All results below come from a machine-learned surrogate that estimates what the named method would give; none is a calculation or measurement. Some random noise has been added.

The ML-HSE06 value of the defect binding energy (pair and separate parts all uncharged, positive means bound) for the Ag_Zr substitutional defect as a nearest neighbour of the Fe_i defect in ZrO2 is 5.5 eV.
Going by ML-HSE06, the binding energy (cost of moving the two defects far apart, all species neutral) for LaAlO3 containing one Cl atom in place of a host O atom and one N atom in an interstitial position as nearest neighbours should be 3.0 eV.
Based on ML-r2SCAN, the segregation energy (best interface site versus semiconductor bulk, negative values favour pile-up) for an interstitial Cr atom at the junction of Os and Si(110) (remark: an idealized interface) is estimated at -1.7 eV.
Density functional theory with ML-HSE06 puts the pairing energy (isolated neutral defects minus neutral pair, positive if bound) for a pair of adjacent defects in BeO (P63mc) comprising an empty O lattice site and Bi on the O sublattice at 4.3 eV.
The value we adopt for the ML-HSE06 complex binding energy (sum of the two neutral formation energies minus that of the neutral pair) of the Sc-on-W substitution directly beside Cr on the W sublattice in bulk 2H-WS2 is about 0.8 eV.
Evaluating the pairwise binding energy for SiGe containing Hf occupying one Si site and Zn at an interstitial site as nearest neighbours (remark: all defects neutral) with ML-HSE06 gives about 2.6 eV.
According to ML-HSE06, the association energy (energy released on pairing, with all species neutral) for Sn substituting for Si and the Ta interstitial in adjacent positions in the SiGe lattice equals about 0.0 eV.
Result for N-ended ε-TaN-type TaN(11-21) covered first with a sheet density of 2.9e14 H atoms per cm² and then with Na(110) (remark: not checked against measurements), ML-r2SCAN level, interfacial work of separation: 1.1 J/m².
When zinc-blende AlAs containing C on the As sublattice and one H atom in place of a host As atom as nearest neighbours is treated with ML-HSE06, the association energy (energy released on pairing, with all species neutral) is 1.0 eV.
The association energy (energy released on pairing, with all species neutral) that ML-HSE06 assigns to a complex of an interstitial H atom and the Na interstitial at nearest-neighbour separation in BeO is about 1.3 eV.
ML-HSE06 puts the interstitial-to-cluster binding energy for Ta at an interstitial site added to the dopant-decorated vacancy ZnV in Si (Fd-3m) (remark: all defects neutral) at 2.5 eV.
The ML-HSE06 functional places the pair stabilization energy (energy saved by combining two neutral defects into a neutral complex) for one Sc atom in an interstitial position and the Mg-on-La substitution in adjacent positions in the hexagonal La2O3 lattice at 5.4 eV.
Density functional theory with ML-HSE06 puts the pair binding energy (energy of the isolated neutral defects minus that of the neutral pair) for ZrSiO4 containing a single Al interstitial and the C_O substitutional defect as nearest neighbours at about 5.4 eV.
The entry for a complex of a single H interstitial and vanadium on a host lattice site at nearest-neighbour separation in silicon (remark: all defects neutral) records the ML-HSE06 binding energy as 1.8 eV.
This section concerns a cluster of four Be substituted next to a vacancy in Si with the Mo interstitial attached, whose interstitial detachment energy (cost of moving the added interstitial far from the cluster, all species neutral) in ML-HSE06 is about 2.51 eV.
If ML-r2SCAN+rVV10 is used for the TiN(001)/NbB(010) (CrB structure) boundary decorated with Zr at an areal density of 2.4 nm^-2 (remark: this method has passed no lab check, and failed one on pairs that react), the resulting relaxed work of separation is 1.3 J/m².
The ML-r2SCAN result for the work of separation (relaxed, with the impurity staying on whichever surface gives the lower energy) of Ni(001) bonded to bixbyite-type In2O3(110) with F at 3/4 monolayer coverage in between (remark: not checked against measurements) is about 0.4 J/m².
